Estimated by a model fitted to DFT

We ran ML-estimated r2SCAN+rVV10 on Co<sub>2</sub>Si(101) deposited on WC(10-10) and found that its W<sub>sep</sub> is 4.74 J/m^2. When Cu(100) deposited on MgF<sub>2</sub>(100) is calculated with ML-estimated r2SCAN+rVV10 (remark: this method failed a lab check: work of separation), the W<sub>sep</sub> is 0.42 J/m^2.